Estimated by a model fitted to DFT

surrogate r2SCAN+rVV10 gives P4/mcc TaTe4(100)/Cmcm NbB(010) a work of separation of 2.83 J/m².
surrogate r2SCAN+rVV10 gives Fm-3m NbN(100) on Pm-3m Pd3Sn(100) a work of separation of 2.58 J/m².
surrogate r2SCAN+rVV10 gives Pa-3 PdSb2(100) on R-3m NaRhO2(10-14) (remark: this method failed a lab check: work of separation) a work of separation of 1.07 J/m².
surrogate r2SCAN+rVV10 predicts that R-3m CuAlO2(11-20)/P6_3/mmc WSe2(0001) has a work of separation of 0.44 J/m².
surrogate r2SCAN+rVV10 gives P-62m TaN(10-10) on P63/mcm Hf5Si3(0001) a work of separation of 4.35 J/m².
surrogate r2SCAN+rVV10 gives Pnma PtSi(101)/P4_2/mnm TaO2(110) a work of separation of 1.42 J/m².
surrogate r2SCAN+rVV10 gives P6_3/mmc Cr2AlC(10-10)/Fd-3m PrMg2(110) a work of separation of 2.26 J/m².
surrogate r2SCAN+rVV10 gives R-3m Sb(0001) on P-4m2 Ga2AsP(100) [zincblende (110)] (remark: this method failed a lab check: work of separation) a work of separation of 0.42 J/m².
surrogate r2SCAN+rVV10 gives I4/mmm ZrAl3(101)/Fm-3m Au(111) a work of separation of 3.11 J/m².
surrogate r2SCAN+rVV10 gives Pm-3m RuAl(100) on P-6m2 NbN(10-11) a work of separation of 5.07 J/m².
surrogate r2SCAN+rVV10 predicts that Pnma SrRuO3(010)/Fd-3m Si(110) (remark: this method failed a lab check: work of separation) has a work of separation of 3.17 J/m².
surrogate r2SCAN+rVV10 predicts that Fm-3m Na2S(111)/Fm-3m Na2O(110) has a work of separation of 0.67 J/m².
surrogate r2SCAN+rVV10 predicts that Fm-3m HfC(100) on Cmcm VB(111) has a work of separation of 3.72 J/m².
surrogate r2SCAN+rVV10 gives P6_3/mmc NbSe2(0001)/Fm-3m Rb2PtCl6(111) (remark: this method failed a lab check: work of separation) a work of separation of 0.27 J/m².
surrogate r2SCAN+rVV10 predicts that P-4m2 InGaSb2(100) [zincblende (110)] on I-42d AgInS2(101) has a work of separation of 0.74 J/m².
surrogate r2SCAN+rVV10 gives Fm-3m DyH2(110) on P21/c NdS2(100) (remark: this method failed a lab check: work of separation) a work of separation of 1.15 J/m².
surrogate r2SCAN+rVV10 gives P-4m2 Ga2AsP(100) [zincblende (110)]/P4/nmm CaHCl(001) a work of separation of 0.28 J/m².
surrogate r2SCAN+rVV10 gives I4/mcm Ta2B(001)/P-6m2 WN(10-10) a work of separation of 4.2 J/m².
surrogate r2SCAN+rVV10 predicts that R-3m Bi(0001)/P6/mmm CoSn(0001) has a work of separation of 1.4 J/m².
surrogate r2SCAN+rVV10 gives Fm-3m ThP(100)/Fm-3m ZrN(100) a work of separation of 1.26 J/m².
surrogate r2SCAN+rVV10 gives the Rh(001)–ReB2(10−10) (rhenium diboride structure) interface (remark: this method has passed no lab check, and failed one on pairs that react) a work of separation of 5.61 J/m².
surrogate r2SCAN+rVV10 predicts that the Sr(111)–BaO-terminated BaTiO3(001) (cubic perovskite structure) interface (remark: this method failed a lab check: a work of adhesion's change between two substrates) has a work of separation of 0.44 J/m².
surrogate r2SCAN+rVV10 predicts that Pm-3n Nb3Sn(110)/Pnma ZrPtGe(100) has a work of separation of 4.19 J/m².
surrogate r2SCAN+rVV10 predicts that Pnma PtSi(101) on I41/amd YSi2(103) has a work of separation of 2.24 J/m².
surrogate r2SCAN+rVV10 gives Im-3m V(100)/Fd-3m ZnGa2O4(100) (remark: this method failed a lab check: work of separation) a work of separation of 3.75 J/m².
surrogate r2SCAN+rVV10 predicts that Pm-3m FeRh(111)/Cmcm TaB(010) has a work of separation of 4.72 J/m².
surrogate r2SCAN+rVV10 predicts that P4/mmm MnGa(001)/F-43m ZnS(110) (remark: this method failed a lab check: work of separation) has a work of separation of 1.67 J/m².
surrogate r2SCAN+rVV10 gives Pm-3m ZrRu(100)/Im-3m Ta(110) a work of separation of 5.37 J/m².
surrogate r2SCAN+rVV10 predicts that I4/m Nb5Se4(100) on Fd-3m TiW(100) [bcc (100)] has a work of separation of 2.22 J/m².
surrogate r2SCAN+rVV10 predicts that Pm-3n Nb3Pt(111)/Fddd TiSi2(010) has a work of separation of 4.13 J/m².
surrogate r2SCAN+rVV10 predicts that W(110) on CdF2(111) (fluorite structure) (remark: this method failed a lab check: a work of adhesion's change between two substrates) has a work of separation of 1.38 J/m².
surrogate r2SCAN+rVV10 predicts that C2/c Cu6Sn5(100)/Pm-3m VTc(110) has a work of separation of 3.15 J/m².